Compound; Symmetry; System; Functional; Remark; Result
SmCoSi3; I4mm, no. 107; -; ML-DFT (r2SCAN); -; shear modulus μ 79 GPa
melt-quenched amorphous (Y2O3)0.493(SiO2)0.448(TiO2)0.06; -; -; ML-hybrid DFT (HSE06); a learned potential made the glass; estimated bandgap with tail states 5.01 eV
CaSe(100) (Fm-3m)/C(110) (Fd-3m) junction; -; -; ML-r2SCAN+rVV10 with HSE06 band edges; -; VBM of the film relative to the substrate 0.31 eV
BaNi2Ge2; Cmcm, no. 63; -; ML-DFT (r2SCAN); -; bare plasma frequency ω_pl 2.99 eV
Ba4Zr3TiO12; I4mm, no. 107; migration of the Ba interstitial, ion charge: 2, path: the easiest; ML-r2SCAN on a learned potential's paths; -; migration energy barrier 0.16 eV
V(110) on LaPO4(010) (monazite structure); -; -; ML-r2SCAN+rVV10 with HSE06 band edges; -; n-SBH 2.82 eV
melt-quenched amorphous Ta0.39Si0.33Y0.28O1.469N0.391; -; -; ML-DFT (r2SCAN); a learned potential made the glass; ΔE_f -2.74 eV per atom
amorphous Ge83Si17 oxide; -; -; ML-r2SCAN+rVV10; a learned potential made the glass; energy of formation -1.93 eV per atom
Rb2TlO2Cl4; C2/m, no. 12; (010) facet; ML-r2SCAN+rVV10; -; specific surface energy 0.23 J m-2
melt-quenched amorphous (TiO2)0.837(Bi2O3)0.128(Nb2O5)0.035; -; -; ML-DFT (r2SCAN); a learned potential made the glass; static dielectric constant ε_0 32.4
Y6Cu16Hf7; Fm-3m; -; ML-DFT (r2SCAN); -; bulk resistivity at room temperature 112 μΩ cm
ErS–ZnO(10-10) interface; -; -; ML-r2SCAN with HSE06 band edges; "this method failed a lab check; 4f levels left out"; n-SBH -0.17 eV
BaMgH4; Pnma, no. 62; -; ML-DFT (r2SCAN); -; formation enthalpy -0.46 eV per atom
a-Ti48Mo44Al8; -; -; ML-DFT (r2SCAN); a learned potential made the glass; gravimetric density 6.84 g/cm^3
HfGa4C4; P3m1, no. 156; -; ML-DFT (r2SCAN); -; formation enthalpy -0.06 eV per atom
Mg3Au/amorphous SiO2; -; -; ML-DFT (r2SCAN); "a learned potential made the glass; this method failed a lab check"; effective metal work function 3.37 eV
SrCu6As2; F4132; -; ML-DFT (r2SCAN); -; formation enthalpy -0.22 eV per atom
YIrSi; Pnma, no. 62; Ir and Si on each other's sites, charge: 0; ML-DFT (r2SCAN); -; site-exchange energy for two neighboring atoms 2.56 eV
AgFe2S3; Cmce, no. 64; -; ML-DFT (r2SCAN); -; high-frequency relative permittivity 9.2
Rb4BeSb2; R-3m, no. 166; (0001) facet; ML-RPBE; -; RPBE ΔE_ads(*H) 0.84 eV
CaMnO3(010) (Pnma)/ScAuSn(100) (F-43m) junction; -; -; ML-r2SCAN+rVV10 with HSE06 band edges; -; VBM of the film relative to the substrate -2.42 eV
Cu3Te; Pmmn; (001) surface; ML-DFT (r2SCAN); -; adsorption energy E_ads of F at the r2SCAN level 0.39 eV
HoAs(100) (Fm-3m)/BaNiF6(11-20) (R-3m) contact; -; -; ML-r2SCAN+rVV10 with HSE06 band edges; "this method failed a lab check; 4f levels left out"; n-SBH 0.48 eV
Pd5RuAg4; P4/mmm, no. 123; -; ML-DFT (r2SCAN); -; shear modulus μ 47.5 GPa